Neural-network predictions for possibly hypothetical materials (not simulated directly)

Ta-Ge-Zr-O glass (cation ratio Ta:Ge:Zr = 65:26:9) was studied in ML-DFT-r2SCAN (remark: a learned potential made the glass), where its static relative permittivity equals 14.8.

Within ML-DFT-r2SCAN, lutetium-carbon-hydrogen glass (73 at.% Lu, 20 at.% C and 7 at.% H, mass density 2.095 g cm⁻³) (remark: a learned potential made the glass) is found to have a static relative permittivity of 15.4.

Within ML-DFT-r2SCAN, amorphous Ge28Nb33S39 (remark: a learned potential made the glass) is found to have a static relative permittivity of 19.0.

(Si₀.₆₇Sn₀.₃₃)O₂ glass was studied in ML-DFT-r2SCAN (remark: a learned potential made the glass), where its static relative permittivity equals 6.17.

Within ML-DFT-r2SCAN, Ca₂₃.₇Bi₂₂.₈O₄₄.₃N₉.₁ glass (remark: a learned potential made the glass) is found to have a static relative permittivity of 18.7.

Within ML-DFT-r2SCAN, Hf-La-Sc-O glass (cation ratio Hf:La:Sc = 45:40:15) (remark: a learned potential made the glass) is found to have a static relative permittivity of 22.0.

hafnium-selenium glass (31 at.% Hf and 69 at.% Se) was studied in ML-DFT-r2SCAN (remark: a learned potential made the glass), where its static relative permittivity equals 17.5.

amorphous Hf73Zr19Ge8 oxide was studied in ML-DFT-r2SCAN (remark: a learned potential made the glass), where its static relative permittivity equals 19.1.

amorphous N37Si45B18 at 2.802 g/cm³ was studied in ML-DFT-r2SCAN (remark: a learned potential made the glass), where its static relative permittivity equals 13.3.

In-Mg-Ti-O glass (cation ratio In:Mg:Ti = 73:21:6) was studied in ML-DFT-r2SCAN (remark: a learned potential made the glass), where its static relative permittivity equals 15.8.

Al-Na-Nb-O glass (cation ratio Al:Na:Nb = 56:24:20) was studied in ML-DFT-r2SCAN (remark: a learned potential made the glass), where its static relative permittivity equals 9.9.

Within ML-DFT-r2SCAN, Mg-P-O glass (cation ratio Mg:P = 66:34) (remark: a learned potential made the glass) is found to have a static relative permittivity of 7.7.

Within ML-DFT-r2SCAN, Y-Si-Hf-O glass (cation ratio Y:Si:Hf = 47:35:18) (remark: a learned potential made the glass) is found to have a static relative permittivity of 13.0.

Sn-In-Al-O glass (cation ratio Sn:In:Al = 67:18:15) was studied in ML-DFT-r2SCAN (remark: a learned potential made the glass), where its static relative permittivity equals 14.2.

germanium-arsenic-selenium-sulfur glass (41 at.% Ge, 15 at.% As, 14 at.% Se and 30 at.% S) was studied in ML-DFT-r2SCAN (remark: a learned potential made the glass), where its static relative permittivity equals 15.1.

Within ML-DFT-r2SCAN, Al-In-Sn-O glass (cation ratio Al:In:Sn = 52:37:11) (remark: a learned potential made the glass) is found to have a static relative permittivity of 12.0.